These calculated values have been blurred a little, so none is exact

- 4H-SiC (P63mc, No. 186), B–F complex (B(C)–F(i)): approximate HSE06 complex binding energy ((B(C)–F(i))[0] from B(C)[−1] + F(i)[+1], positive = bound) 1.66 eV
- monoclinic HfO2 (P21/c), Sn on Hf's site next to interstitial Li: approximate HSE06 complex binding energy ((Sn(Hf)–Li(i))[−1] from Sn(Hf)[−2] + Li(i)[+1], positive = bound) 0.61 eV
- HfZrO4 (Pc), Ta on Hf's site next to a vacancy of Zr, an ordered alloy: approximate HSE06 (remark: Ta_Hf–v_Zr can rearrange into a lower defect; v_Zr can rearrange into a lower defect) complex binding energy ((Ta(Hf)–V(Zr))[−4] from Ta(Hf)[0] + V(Zr)[−4], positive = bound) 0.44 eV
- wurtzite GaN, F–Sc complex (F(N)–Sc(Ga)): approximate HSE06 complex binding energy (neutral defects, positive = bound) 0.48 eV
- Si-I, Au–N complex (Au(Si)–N(Si)): approximate HSE06 complex binding energy ((Au(Si)–N(Si))[+1] from Au(Si)[0] + N(Si)[+1], positive = bound) 1.59 eV